# Neural-network predictions for real and hypothetical materials

ML-r2SCAN+rVV10 with HSE06 band edges run on Cu2ZnSnS4(100) with a ferroelectric orthorhombic ZrO2(100) overlayer finished: VBO (ZrO2 − Cu2ZnSnS4) = -2.93 eV
ML-r2SCAN+rVV10 with HSE06 band edges run on Pb2O3(100) with an AgLaOS(001) overlayer finished: VBO (AgLaOS − Pb2O3) = 1.00 eV
ML-r2SCAN+rVV10 with HSE06 band edges run on CsGeI3(11-20) with a BaSnO3(110) overlayer finished: VBO (BaSnO3 − CsGeI3) = -2.46 eV
ML-r2SCAN+rVV10 with HSE06 band edges run on RbLuSe2(0001) with a CsCl(110) overlayer finished: VBO (CsCl − RbLuSe2) = -3.41 eV
ML-r2SCAN+rVV10 with HSE06 band edges run on cubic SrZrO3(100) with a trigonal Si3N4(10-10) overlayer finished: VBO (Si3N4 − SrZrO3) = 0.89 eV
ML-r2SCAN+rVV10 with HSE06 band edges run on P63/mmc CuAlO2(10-10) on I4/mmm BaO2(001), fit 2 finished: VBO (CuAlO2 − BaO2) = 0.03 eV
ML-r2SCAN+rVV10 with HSE06 band edges run on rhombohedral LaAlO3(10-14) with a Cu3TaSe4(100) overlayer finished: VBO (Cu3TaSe4 − LaAlO3) = 2.05 eV
ML-r2SCAN+rVV10 with HSE06 band edges run on TeO3(01-12) with a PtS(112) overlayer finished: VBO (PtS − TeO3) = 2.49 eV
ML-r2SCAN+rVV10 with HSE06 band edges run on P-4m2 CdZnTe2(100) [zincblende (110)] on C2221 Y3TaO7(110) finished: VBO (CdZnTe2 − Y3TaO7) = 2.57 eV
ML-r2SCAN+rVV10 with HSE06 band edges run on MgAl2Se4(0001) with a trigonal SiO2(10-10) overlayer finished: VBO (SiO2 − MgAl2Se4) = -3.77 eV
ML-r2SCAN+rVV10 with HSE06 band edges run on P63mc BeO(10-10) on Cmcm AgCuS(010) finished: VBO (BeO − AgCuS) = -2.82 eV
ML-r2SCAN+rVV10 with HSE06 band edges run on RbLaO2(0001) with a SiB3(010) overlayer finished: VBO (SiB3 − RbLaO2) = -0.84 eV
ML-r2SCAN+rVV10 with HSE06 band edges run on Zn2PN3(100) with an InGaO3(0001) overlayer finished: VBO (InGaO3 − Zn2PN3) = -1.90 eV
ML-r2SCAN+rVV10 with HSE06 band edges run on Ga2Te5(101) with a BaWO4(001) overlayer finished: VBO (BaWO4 − Ga2Te5) = -3.38 eV
ML-r2SCAN+rVV10 with HSE06 band edges run on Y3Al5O12(110) with a CaTa4O11(10-12) overlayer finished: VBO (CaTa4O11 − Y3Al5O12) = 0.28 eV
ML-r2SCAN+rVV10 with HSE06 band edges run on InP(110) with a Sb2TeSe2(0001) overlayer finished: VBO (Sb2TeSe2 − InP) = 0.16 eV